Surrogate-model predictions

estimated r2SCAN gives P migration by the interstitial mechanism in Ge (space group Fd-3m) (diamond-cubic, charge +3) a long-range migration barrier of 1.16 eV.
estimated HSE06 predicts that the Cu_i defect paired with the W_Zr substitutional defect at nearest-neighbour distance in monoclinic ZrO2 (remark: shallow levels aren't counted) has a +2/+1 transition level relative to the CBM (downward) of 1.91 eV.
estimated HSE06 gives C on Ga's site next to interstitial Li in wurtzite GaN (remark: shallow levels aren't counted) a thermodynamic +2/+1 level above the valence band of 2.86 eV.
ML-estimated HSE06 predicts that the nearest-neighbour configuration of S substituting for Se and a single Co interstitial in zinc-blende ZnSe has a binding energy (positive if they attract) (Fermi level at the conduction band's bottom) of 0.13 eV.